Machine-learning estimates, not calculations

ML-estimated HSE06 predicts that an In atom occupying a Mo site next to substitutional O on the S sublattice in bulk 2H-MoS2 (remark: shallow levels aren't counted) has a (-1/-2) level measured from the valence band maximum of 0.53 eV.

ML-estimated HSE06 predicts that an extra, interstitial manganese atom beside a strontium atom occupying an aluminum site in θ-Al2O3 (space group C2/m) (remark: shallow levels aren't counted) has a E(+1/0) − E_VBM of 3.4 eV.

ML-predicted HSE06 gives Li at a Zr site paired with P in place of one O atom in monoclinic ZrO2 (remark: shallow levels aren't counted) a transition level for +4/+2 relative to the VBM of 2.15 eV.

ML-estimated HSE06 gives one N atom in an interstitial position next to a vacancy left by a missing Al atom in wurtzite AlN (space group P63mc) (remark: shallow levels aren't counted) a position of the +3/+2 level above the VBM of 0.18 eV.

estimated HSE06 predicts that S on C's site next to interstitial Na in 4H-SiC (remark: shallow levels aren't counted) has a transition level above valence band (+3/+2) of 1.91 eV.

ML-predicted HSE06 predicts that the K_C-H_i complex in cubic diamond (C) (remark: shallow levels aren't counted) has a location of ε(0/-1) above the valence band edge of 2.12 eV.

surrogate HSE06 gives a P atom occupying a Hf site paired with Te substituting for O in monoclinic HfO2 (remark: shallow levels aren't counted) a ε(+5/+3) − E_V of 1.26 eV.

surrogate HSE06 predicts that an interstitial vanadium atom next to an interstitial vanadium atom in diamond cubic Si (space group Fd-3m) (remark: shallow levels aren't counted) has a transition level above valence band (+2/+1) of 0.42 eV.

ML-predicted HSE06 predicts that Ag in place of one Sn atom paired with Sb at a Sn site in rutile SnO2 (remark: shallow levels aren't counted) has a transition level for +1/0 relative to the VBM of 0.61 eV.

estimated HSE06 gives substitutional W on the Ga sublattice paired with a Zn_Ga substitution in β-Ga2O3 (remark: shallow levels aren't counted) a 0/-1 level, VBM-referenced of 3.97 eV.

estimated HSE06 gives an extra F atom between lattice sites immediately neighbouring K occupying one Ga site in crystalline InGaZnO4, with Ga and Zn ordered in rows (remark: shallow levels aren't counted) a thermodynamic charge transition level (0/-1) from the valence band of 0.85 eV.

ML-HSE06 predicts that the Al_B-As_B complex in bulk hexagonal BN (remark: shallow levels aren't counted) has an energy of the -1/-2 transition above the valence band top of 5.01 eV.